Q: What does ML-r²SCAN+U give for EuGa2Ge2 (space group I4/mmm)?
A: The mean field temperature is 22.2 K.